Values estimated by a neural network for possibly hypothetical materials:

ML-r²SCAN+rVV10 run on film of Ti2AlN(0001) (P63/mmc) on strontium metavanadate (001) (Pnma) (remark: this method failed a lab check) finished: ideal work of separation (W_sep) = 3.54 J/m^2
ML-DFT (r2SCAN) run on ZrSc10VIn4 (Pbam) finished: formation energy per atom = -0.31 eV per atom
ML-r²SCAN+rVV10 run on monolayer h-BN on Ag(100) finished: unrelaxed separation energy per unit area = 0.39 J/m^2
ML-DFT (r2SCAN) run on In2Cu17Re9W3 (I4/mmm) finished: Drude plasma energy ħΩ_p = 3.17 eV
ML-hybrid DFT (HSE06) run on Zn3O2Se (P21/c), (10-2)-oriented surface, from the bulk band edges finished: ionisation energy = 6.49 eV
ML-DFT (r2SCAN) run on LaGa2Sn (P4/mmm), (112) surface finished: WF = 3.49 eV
ML-DFT (r2SCAN) run on Ba2SrSn6IrPd2 (Cmcm) finished: Drude plasma energy ħΩ_p = 3.23 eV
ML-r²SCAN and HSE06 run on Mg2YRuO6 (P21/c) finished: static εr = 23.6